Surrogate-model predictions

When Cl on O's site next to Nb on Ga's site in β-Ga2O3 in C2/m is calculated with ML-estimated HSE06, the binding energy (positive if bound) for Cl(O)^+ + Nb(Ga)^0 ⇌ (Cl(O)-Nb(Ga))^+ is -0.03 eV.
We ran ML-predicted HSE06 on an yttrium atom occupying a zirconium lattice site complexed with sodium in an interstitial position in monoclinic ZrO2 in P21/c (remark: shallow levels aren't counted) and found that its charge-state transition level (0/+) referenced to the VBM is 0.36 eV.
We ran ML-predicted HSE06 on an aluminum atom occupying a lanthanum lattice site complexed with copper in an interstitial position in A-La2O3 and found that its binding energy (positive if bound) for Al(La)^+ + Cu(i)^2+ ⇌ (Al(La)-Cu(i))^3+ is 0.7 eV.
When a strontium atom occupying a titanium lattice site complexed with sodium in an interstitial position in anatase TiO2 in I41/amd is calculated with ML-predicted HSE06 (remark: shallow levels aren't counted), the charge-state transition level (+/2+) under the CBM is 2.87 eV.
We ran ML-estimated HSE06 on interstitial silver (Ag(i)) diffusion in rhombohedral LiTaO3 in R3c (charge state 0) and found that its migration barrier is 1.32 eV.
We ran ML-predicted HSE06 on interstitial Co next to interstitial Fe in diamond cubic Si in Fd-3m and found that its binding energy (positive if bound) for Co(i)^+ + Fe(i)^+ ⇌ (Co(i)-Fe(i))^2+ is -0.18 eV.
When a palladium atom occupying a carbon lattice site complexed with vanadium in an interstitial position in 4H-SiC is calculated with ML-predicted HSE06 (remark: shallow levels aren't counted), the charge-state transition level (0/+) referenced to the VBM is 1.78 eV.
We ran ML-predicted r2SCAN on Ga migration by the interstitial mechanism in ZnSe in F-43m (zinc-blende, charge +3) and found that its migration barrier is 1.27 eV.
We ran ML-estimated HSE06 on Sr on Zr's site next to a vacancy of Hf in HfZrO4 in Pc (an ordered alloy) and found that its binding energy (positive if bound) for Sr(Zr)^2- + V(Hf)^2- ⇌ (Sr(Zr)-V(Hf))^4- is 0.54 eV.
We ran estimated HSE06 on an yttrium atom occupying a silicon lattice site complexed with an oxygen vacancy in alpha-quartz SiO2 in P3221 and found that its binding energy (positive if bound) for Y(Si)^0 + V(O)^2+ ⇌ (Y(Si)-V(O))^2+ is 3.01 eV.
We ran ML-HSE06 on a niobium atom occupying a silicon lattice site complexed with a zinc atom occupying a silicon lattice site in hafnon (HfSiO4) (remark: shallow levels aren't counted) and found that its charge-state transition level (2-/-) referenced to the VBM is 5.35 eV.
We ran surrogate HSE06 on a beryllium atom occupying a boron lattice site complexed with a germanium atom occupying a boron lattice site in c-BN and found that its binding energy (positive if bound) for Be(B)^- + Ge(B)^+ ⇌ (Be(B)-Ge(B))^0 is 0.72 eV.
When a lutetium atom occupying an indium lattice site complexed with hydrogen in an interstitial position in InP is calculated with ML-estimated HSE06, the binding energy (positive if bound) for n-type limit, EF = Ec is 0.25 eV.
When P on In's site next to Ti on In's site in bixbyite In2O3 in Ia-3 is calculated with surrogate HSE06 (remark: shallow levels aren't counted), the charge-state transition level (+/3+) referenced to the VBM is 2.3 eV.
When a boron atom occupying a gallium lattice site complexed with carbon in an interstitial position in GaP is calculated with surrogate HSE06 (remark: shallow levels aren't counted), the charge-state transition level (+/2+) under the CBM is 1.95 eV.
We ran ML-predicted HSE06 on a lutetium atom occupying a hafnium lattice site complexed with nickel in an interstitial position in HfO2 in Pca21 and found that its binding energy (positive if bound) for neutral pair from neutral constituents is 3.08 eV.
When Al on Ga's site next to As on Ga's site in zinc-blende GaAs in F-43m is calculated with ML-predicted HSE06 (remark: shallow levels aren't counted), the charge-state transition level (+/2+) referenced to the VBM is 0.46 eV.
When a selenium atom occupying an oxygen lattice site complexed with a zinc vacancy in ZnO is calculated with ML-predicted HSE06, the binding energy (positive if bound) for neutral pair from neutral constituents is 2.85 eV.
We ran ML-estimated HSE06 on substitutional nitrogen complexed with substitutional silicon in cubic diamond (C) and found that its binding energy (positive if bound) for N(C)^0 + Si(C)^0 ⇌ (N(C)-Si(C))^0 is 1 eV.
We ran estimated HSE06 on interstitial bismuth (Bi(i)) diffusion in rhombohedral LaAlO3 in R-3c (charge state +1) and found that its migration barrier is 1.14 eV.
When an arsenic atom occupying an aluminum lattice site complexed with a tin atom occupying an aluminum lattice site in AlN is calculated with ML-predicted HSE06, the binding energy (positive if bound) for neutral pair from neutral constituents is 0.65 eV.
When a tin vacancy complexed with lithium in an interstitial position in rutile SnO2 is calculated with ML-predicted HSE06, the binding energy (positive if bound) for neutral pair from neutral constituents is 2.81 eV.
We ran ML-estimated r2SCAN on Cr migration by the interstitial mechanism in GeO2 in P3121 (α-quartz, charge 0) and found that its migration barrier is 0.99 eV.
When interstitial vanadium diffusion in β-Si3N4 in P63/m (charge state +3) is calculated with ML-HSE06, the migration barrier is 0.72 eV.